# Properties predicted by machine learning for possibly hypothetical materials

Formula; Symmetry; Functional; Hydrostatic piezoelectric strain coefficient (magnitude) [pC/N]
OPSbSr4; I4mm, tetragonal; ML-r2SCAN+rVV10 and r2SCAN; 3.86
Be2HgMgSe4; I-42m, tetragonal; ML-DFT-r2SCAN; 0.05
Au3SSe2TaTe; Cm, monoclinic; ML-DFT-r2SCAN; 1.99
Ba2O3; Fdd2, orthorhombic; ML-DFT-r2SCAN; 2.80
CoO6RuSr; P312, trigonal; ML-r2SCAN+U and HSE06; 0.06
As8Ga16N7P; P2, monoclinic; ML-DFT-r2SCAN; 0.37
strontium gallate; P2_1, monoclinic; ML-DFT-r2SCAN; 7.46
Zn2SiO4; Cmm2; ML-DFT-r2SCAN; 0.71